Estimated by a model fitted to DFT

When the Cl-Cu pair (Cl$_{O}$–Cu$_{i}$) in α-aluminium oxide in R-3c is calculated with estimated HSE06, the complex binding energy (positive means attraction) for Fermi energy at the valence band edge is -0.77 eV.
We ran ML-estimated HSE06 on Cd on Al's site next to Cd on Al's site in wurtzite AlN in P63mc and found that its complex binding energy (positive means attraction) for Fermi energy at the valence band edge is 0 eV.